Surrogate-model predictions

* NbRu(101) (P4/mmm) on Pd5B2(100) (C2/c): ML-predicted r2SCAN+rVV10 interface separation energy 3.9 J/m^2
* Nb5Ge3(110) (I4/mcm) on HfSiS(001) (P4/nmm): ML-predicted r2SCAN+rVV10 interface separation energy 2 J/m^2
* Ir(111) (Fm-3m) on HgCdO2(11-1) (C2/m): ML-predicted r2SCAN+rVV10 (remark: this method failed a lab check: work of separation) interface separation energy 1.6 J/m^2
* F-43m GaAs(110) on I4mm BaSrTi2O6(100) [perovskite (110)]: ML-predicted r2SCAN+rVV10 interface separation energy 1.2 J/m^2
* Ni3N(0001) (P6_322) on SrSn(111) (Cmcm): ML-predicted r2SCAN+rVV10 interface separation energy 2.3 J/m^2
* TaN(11-20) (P-6m2) on Pd(111) (Fm-3m): ML-predicted r2SCAN+rVV10 interface separation energy 4.2 J/m^2
* TiAl3(101) (I4/mmm) on Co(10-10) (P6_3/mmc): ML-predicted r2SCAN+rVV10 interface separation energy 3.7 J/m^2
* Hf3AlN(021) (Cmcm) on VN(100) (Fm-3m): ML-predicted r2SCAN+rVV10 interface separation energy 3.5 J/m^2
* Bi2Ru2O7(111) (Fd-3m) on BaSiF6(11-20) (R-3m): ML-predicted r2SCAN+rVV10 (remark: this method failed a lab check: work of separation) interface separation energy 0.5 J/m^2
* AuSn4(010) (Ccce) on SrSe(100) (Fm-3m): ML-predicted r2SCAN+rVV10 (remark: this method failed a lab check: work of separation) interface separation energy 0.7 J/m^2
* P-3m1 Ti2O(0001) on Fd-3m TiW(110) [bcc (110)]: ML-predicted r2SCAN+rVV10 interface separation energy 4.7 J/m^2
* Fm-3m TbAs(100) on P63/mcm Y5Ge3(10-10): ML-predicted r2SCAN+rVV10 interface separation energy 1.8 J/m^2